Rough figures, taken from calculations and perturbed at random

[approximate HSE06] wurtzite GaN [P63mc], nearest-neighbor pair of interstitial Li and Mn substituting for Ga: Fermi-level-dependent binding energy at mid-gap = 0.91 eV
[approximate HSE06] α-Al2O3, Si-on-Al substitution next to the C-on-Al substitution (remark: C_Al–Si_Al(-2) has rearranged away from the named sites; the host may rearrange around C_Al–Si_Al(-2); the host may rearrange around C_Al(-3)): binding energy (positive if they attract) (C_Al(-3) + Si_Al(+1) → C_Al–Si_Al(-2)) = 1.9 eV
[approximate HSE06] InGaZnO4 [P2/m], Hf on In's site next to W on In's site, an ordered alloy (remark: Hf_In–W_In(+4) may not be converged; W_In(+3) may not be converged): binding energy evaluated at the valence band's top = -0.48 eV
[approximate HSE06] monoclinic HfO2, In on Hf's site next to Mg on Hf's site: defect-pair binding energy for In_Hf(-1) + Mg_Hf(-2) → In_Hf–Mg_Hf(-3) = -0.31 eV
[approximate HSE06] 3C-SiC [F-43m], B_C-B_C complex: neutral binding energy = 0.64 eV
[approximate HSE06] monoclinic Ga2O3, nearest-neighbor pair of a C_O substitution and C replacing an O atom (remark: the host may rearrange around C_O(+2)): pair binding energy (C_O(0) + C_O(+2) → C_O–C_O(+2)) = 3.96 eV
[approximate HSE06] monoclinic ZrO2, Hf_Zr-Y_Zr complex: binding energy (positive if they attract) (Hf_Zr(0) + Y_Zr(-1) → Hf_Zr–Y_Zr(-1)) = -0.07 eV
[approximate HSE06] zinc-blende InP [F-43m], O_P-P_In complex: defect-pair binding energy for O_P(+1) + P_In(0) → O_P–P_In(+1) = 1.8 eV
[approximate HSE06] wurtzite ZnO [P63mc], fluorine in place of one oxygen atom paired with a vacant zinc site: energy released by the reaction F_O(+1) + v_Zn(-2) → F_O–v_Zn(-1) = 1.83 eV
[approximate HSE06] MgO [Fm-3m], nearest-neighbor pair of lithium substituting for magnesium and a Li_Mg substitution: neutral-state association energy = 0.8 eV
[approximate HSE06] hexagonal BN, Al at a B site paired with Si on the B site: defect-pair binding energy for Al_B(0) + Si_B(-1) → Al_B–Si_B(-1) = 1.46 eV
[approximate HSE06] cubic GaAs, substitutional N on the As sublattice paired with the Ga vacancy (remark: v_Ga can rearrange into a lower defect): energy released by the reaction N_As(0) + v_Ga(-3) → N_As–v_Ga(-3) = 0.42 eV
[approximate HSE06] wurtzite AlN [P63mc], Ti on Al's site next to Y on Al's site: binding energy when E_F lies at the conduction band's bottom = 0.38 eV
[approximate HSE06] α-quartz SiO2, complex of Mg replacing a Si atom and a Li atom at an interstitial site: stabilization energy of the pair in Mg_Si(-2) + Li_i(+1) → Mg_Si–Li_i(-1) = 3.02 eV
[approximate HSE06] rutile SnO2, first-neighbour pair formed by Zn occupying one Sn site and Al at a site normally held by Sn (remark: the host may rearrange around Al_Sn–Zn_Sn(0)): binding energy (positive if they attract) (between neutral defects) = 1.45 eV
[approximate HSE06] Hf0.5Zr0.5O2 in hafnia's polar orthorhombic form, with Hf and Zr in alternate (001) planes, extra H atom between lattice sites as a nearest neighbour of Mg on the Hf sublattice: binding energy (attraction positive) for Mg_Hf(-2) + H_i(+1) → Mg_Hf–H_i(-1) = 0.82 eV
[approximate HSE06] diamond cubic Si, single B atom replacing Si and the Te-on-Si substitution on neighbouring sites: binding energy (positive if they attract) (B_Si(-1) + Te_Si(+2) → B_Si–Te_Si(+1)) = 0.66 eV